Neural-network predictions for real and hypothetical materials (not first-principles results).

- V2H/BeTe(110) Schottky junction: ML-r²SCAN specific interface energy γi 1.16 J/m^2
- trigonal ZnMgBaF6 (P-31c), Mg_Zn + Zn_Mg antisite pair, charge: 0: ML-r²SCAN formation energy of a pair of neighbouring anti-site defects -0.21 eV
- In0.625Al0.125Ga0.25As/GaAsSb (68.75% Sb) heterojunction on a (001) InP substrate: ML-HSE06 + spin-orbit coupling (remark: this method failed a lab check) conduction band offset (GaAs0.3125Sb0.6875 relative to In0.625Al0.125Ga0.25As) 0.52 eV
- orthorhombic TiGe (Pnma), interstitial Ge (Ge_i) diffusion, path: the easiest: ML-r2SCAN on a learned potential's paths barrier height for migration 0.42 eV
- orthorhombic Fe2MoO6 (0 1 0) (Pmn21): ML-r²SCAN IP 7.14 eV
- orthorhombic Bi2ScCe3Se9 (Pbam): ML-r2SCAN+rVV10 hole mass 21.1 mₑ
- PrCoIn5 (P4/mmm): ML-r²SCAN ωp 4.13 eV
- KSrTaTcO6 (Cmmm), (100) surface: ML-RPBE RPBE adsorption energy of H -0.44 eV
- monoclinic AuAgBr3 (0 0 1) (C2/m), from the bulk band edges: ML-r2SCAN+rVV10 IP 6.28 eV
- rhombohedral LaRaON (R-3c): ML-r2SCAN+D4 ΔHf -2.01 eV/atom
- amorphous SiO2/HfO2 gate stack with 75% Mg–25% Pm oxide dipole layer: ML-r²SCAN (remark: a learned potential made the glass; this method failed a lab check; the HfO2 is largely crystalline) gate threshold voltage shift -0.413 V
- tetragonal Ru5FeMg2B2 (1 1 0) (P4/mbm): ML-RPBE RPBE adsorption energy of C 0.92 eV